Estimated by a model fitted to DFT

anatase (TiO2), Li replacing a Ti atom paired with Y on the Ti site by ML-predicted HSE06 -> pair binding energy (Li_Ti(-1) + Y_Ti(-1) → Li_Ti–Y_Ti(-2)) 0.32 eV
rhombohedral LaAlO3 (R-3c), N_O-Si_Al pair by ML-estimated HSE06 (remark: shallow levels aren't counted) -> location of ε(+2/+1) above the valence band edge 1.17 eV